Estimated by a model fitted to DFT

We ran ML-estimated r2SCAN+rVV10 on a hexagonal Ru₇B₃(0001)/trigonal MgBe₂N₂(0001) junction (remark: this method failed a lab check: work of separation) and found that its work of separation per unit area is 2.48 J/m^2.
When a cubic ScPd₃(111)/cubic Pd₃Sn(111) junction is calculated with ML-estimated r2SCAN+rVV10, the work of separation per unit area is 3.53 J/m^2.
We ran ML-estimated r2SCAN+rVV10 on a hexagonal LaZn₅(0001)/tetragonal TmOI(001) junction (remark: this method failed a lab check: work of separation) and found that its work of separation per unit area is 0.58 J/m^2.
When a CuAu-I-type MnPt(110)/tetragonal La₂O₂Te(103) junction is calculated with ML-estimated r2SCAN+rVV10 (remark: this method failed a lab check: work of separation), the work of separation per unit area is 1.4 J/m^2.
When a hexagonal Sc₂O₂S(0001)/rhombohedral MgPSe₃(0001) junction is calculated with ML-estimated r2SCAN+rVV10, the work of separation per unit area is 0.42 J/m^2.
We ran ML-estimated r2SCAN+rVV10 on Ce(001) on MgO(110) (rock salt structure) (remark: this method failed a lab check: a work of adhesion's change between two substrates) and found that its interface separation energy is 2.16 J/m^2.
When a ζ-Fe2N-type W₂C(111)/tetragonal K₂PdCl₄(001) junction is calculated with ML-estimated r2SCAN+rVV10 (remark: this method failed a lab check: work of separation), the work of separation per unit area is 1.88 J/m^2.
We ran ML-estimated r2SCAN+rVV10 on a rhombohedral RbErO₂(101̄4)/cubic antiperovskite Sr₃BiN(110) junction and found that its work of separation per unit area is 0.66 J/m^2.
We ran ML-estimated r2SCAN+rVV10 on a D019 Ti₃Al(101̄0)/SiC(110) (F4̄3m) junction (remark: this method failed a lab check: work of separation) and found that its work of separation per unit area is 3.94 J/m^2.
We ran ML-estimated r2SCAN+rVV10 on a tetragonal TaRu(101)/antifluorite Rh₂P(100) junction and found that its work of separation per unit area is 5.25 J/m^2.
When SrO-terminated cubic perovskite-type SrTiO₃(001) covered by Ru(0001) is calculated with ML-estimated r2SCAN+rVV10 (remark: this method failed a lab check: a work of adhesion's change between two substrates), the interface separation energy is 0.88 J/m^2.
When I4/mmm Ba2ZnN2(101) on P-3m1 CaMg2Bi2(0001) is calculated with ML-estimated r2SCAN+rVV10, the work of separation per unit area is 1.1 J/m^2.
We ran ML-estimated r2SCAN+rVV10 on P-6m2 TaN(10-10) on Cmc21 Sr2Nb2O7(010) (remark: this method failed a lab check: work of separation) and found that its work of separation per unit area is 0.88 J/m^2.
When Pm-3m NiAl(110) on Im-3m Fe(110) is calculated with ML-estimated r2SCAN+rVV10, the work of separation per unit area is 4.39 J/m^2.
When an orthorhombic Ru₂Si(010)/rhombohedral RbTbSe₂(101̄4) junction is calculated with ML-estimated r2SCAN+rVV10 (remark: this method failed a lab check: work of separation), the work of separation per unit area is 1.27 J/m^2.
When a cubic AlAs(110)/tetragonal AgInS₂(110) junction is calculated with ML-estimated r2SCAN+rVV10, the work of separation per unit area is 1.6 J/m^2.
We ran ML-estimated r2SCAN+rVV10 on a cubic LaPt₂(110)/rhombohedral SrCN₂(011̄2) junction (remark: this method failed a lab check: work of separation) and found that its work of separation per unit area is 1.1 J/m^2.
We ran ML-estimated r2SCAN+rVV10 on a cubic LaRu₂(100)/tetragonal HfH₂(101) junction and found that its work of separation per unit area is 2.71 J/m^2.
When P63mc MoN(10-10) on Fm-3m CaS(100) is calculated with ML-estimated r2SCAN+rVV10 (remark: this method failed a lab check: work of separation), the work of separation per unit area is 0.87 J/m^2.
When Ta(110) on KCl(001) (rock salt structure) is calculated with ML-estimated r2SCAN+rVV10 (remark: this method failed a lab check: a work of adhesion's change between two substrates), the interface separation energy is 0.41 J/m^2.
We ran ML-estimated r2SCAN+rVV10 on a tetragonal ZnSnAs₂(110)/rhombohedral CuAlO₂(011̄2) junction and found that its work of separation per unit area is 0.69 J/m^2.
When a cubic BaSnO₃(110)/orthorhombic LaYO₃(001) junction is calculated with ML-estimated r2SCAN+rVV10, the work of separation per unit area is 2.86 J/m^2.
When a trigonal PtS₂(0001)/rhombohedral SmSI(0001) junction is calculated with ML-estimated r2SCAN+rVV10, the work of separation per unit area is 0.2 J/m^2.
We ran ML-estimated r2SCAN+rVV10 on a hexagonal Cr₂AlC(0001)/tetragonal Ti₃Ge(101) junction and found that its work of separation per unit area is 4.53 J/m^2.